Machine-learning estimates, not calculations

formula & theory & remark & work of separation W$_{sep}$ [J/m2] \\
\hline
HgIn(01-12) deposited on BaAg$_5$(11-21) & ML-estimated r2SCAN+rVV10 & - & 1.5 \\
Fd-3m MgAl2O4(100) on Fm-3m NiO(100) & ML-estimated r2SCAN+rVV10 & - & 1.3 \\
Pd(111) deposited on HfH$_2$(101) & ML-estimated r2SCAN+rVV10 & - & 3.8 \\
YCuS$_2$(100) deposited on CsBr(100) & ML-estimated r2SCAN+rVV10 & - & 0.7 \\
CoGa(111) deposited on Ag$_2$F(01-11) & ML-estimated r2SCAN+rVV10 & - & 2.1 \\
I4/mcm Fe2B(101) on R-3m MgCN2(01-12) & ML-estimated r2SCAN+rVV10 & this method failed a lab check: work of separation & 0.9 \\
Ru(0001) deposited on Mo$_5$Si$_3$(101) & ML-estimated r2SCAN+rVV10 & this method has passed no lab check, and failed one on pairs that react & 5.3 \\
I4/mmm In(101) on R-3m MoB2(10-11) & ML-estimated r2SCAN+rVV10 & - & 2.6 \\
PdCoO$_2$(0001) deposited on TmAu(100) & ML-estimated r2SCAN+rVV10 & - & 5.6 \\
Li$_3$As(10-10) deposited on Dy$_2$O$_2$Te(101) & ML-estimated r2SCAN+rVV10 & - & 0.8 \\
Pt(111) deposited on N-terminated ε-TaN-type TaN(11−21) & ML-estimated r2SCAN+rVV10 & this method has passed no lab check, and failed one on pairs that react & 3.3 \\
c-BN(110) deposited on Sr$_3$SiO$_5$(101) & ML-estimated r2SCAN+rVV10 & - & 1.5 \\
Sn(100) deposited on CoO-terminated PtCoO$_2$(01−11) & ML-estimated r2SCAN+rVV10 & this method has passed no lab check, and failed one on pairs that react & 1.9 \\
Pm-3m TiRu(100) on Pm-3m SrHg(100) & ML-estimated r2SCAN+rVV10 & - & 2.3 \\
HfSiS(001) deposited on Re(0001) & ML-estimated r2SCAN+rVV10 & - & 1.9 \\
Cu(100) deposited on Ti$_3$AlN(110) & ML-estimated r2SCAN+rVV10 & - & 3.7 \\